ML-r2SCAN+rVV10 gives ZrBi24Sb7Te48(110) [P1, no. 1] a surface energy γ of 0.3 J m-2.
ML-HSE06 predicts that Ti3LiAgO7 [Fmmm, no. 69] has an estimated electronic band gap of 3.1 eV.
ML-HSE06 gives F on O's site in TeSrO4 [Cmmm] (remark: further charges may be stable) a (1+/0) donor level above the valence band of 2.6 eV.
ML-r2SCAN and HSE06 gives NpK10BrO12 [C2/m, no. 12] a static εr of 8.
ML-r2SCAN+rVV10 with HSE06 band edges predicts that K2S3(010) (Cmc2_1) with a Hf(10-10) (P6_3/mmc) overlayer (remark: this method failed a lab check) has a Schottky barrier height for electrons of 0.6 eV.
ML-r2SCAN gives RhFeO3 [R3c, no. 161] an electron effective mass m* of 6 m_0.
ML-r2SCAN gives Pt5Sn2Hf4Se3S8(100) [Cmmm, no. 65] a surface energy γ of 0.4 J m-2.
ML-r2SCAN predicts that Ta15Li16PO48 [Cm, no. 8] has a ΔEf of -2.8 eV per atom.
ML-r2SCAN+rVV10 with HSE06 band edges predicts that BN(111)B (F-43m) with a Zr2InN(0001) (P6_3/mmc) overlayer, fit 2 (remark: this method failed a lab check) has a Schottky barrier height for electrons of 2.8 eV.
ML-r2SCAN predicts that ZrYAs(001) [I4/mmm, no. 139] has an E_vac − EF of 2.4 eV.
ML-r2SCAN predicts that silver metasilicate [C2/c, no. 15] has an electron effective mass m* of 0.6 m_0.
ML-r2SCAN+rVV10 with HSE06 band edges predicts that W(110) on YOF(0001) (rhombohedral oxyfluoride structure) has a Schottky barrier height for electrons of 2.8 eV.
ML-r2SCAN gives Yb6Al9Cu4Si2Ni8Ge [P-4m2] a compression modulus of 103 GPa.
ML-PBEsol+U predicts that corundum-type chromia has a static εr of 12.
ML-r2SCAN predicts that amorphous Si7B47N23H23 (mass density 1.893 g cm⁻³) (remark: a learned potential made the glass) has a static dielectric constant ε0 of 6.9.
ML-r2SCAN predicts that W6VTiTa8 [P4/mbm, no. 127] has an estimated electronic band gap of 0.0 eV.
ML-LDA predicts that PtIn3Cd2K3O11(113) [C2/m, no. 12] has a surface energy γ of 0.7 J m-2.
ML-RPBE gives Sn2Fe2BaO(001) [P4/mmm, no. 123] a RPBE adsorption energy of N of 0.8 eV.
ML-r2SCAN predicts that gadolinium nickel borocarbide [I4/mmm, no. 139] has a shear modulus of elasticity of 81 GPa.
ML-r2SCAN gives PtNa4S4 [I4/m, no. 87] an estimated electronic band gap of 0.1 eV.
ML-r2SCAN gives FePO4 [P21/m] an electronic contribution to the dielectric constant from r2SCAN of 3.6.
ML-r2SCAN gives crystalline Pd3HfC4/amorphous HfSiO4, with 7 interfacial O atoms per nm² (remark: a learned potential made the glass; this method failed a lab check) an effective work function of 4.8 eV.
ML-r2SCAN predicts that Cu4MgLa [F-43m, no. 216] has an αV/3 at 300 K of 17 ×10⁻⁶ K⁻¹.
ML-r2SCAN predicts that ThCu2Sr2Te5(10-1) [C2/m, no. 12] has an IP of 4.9 eV.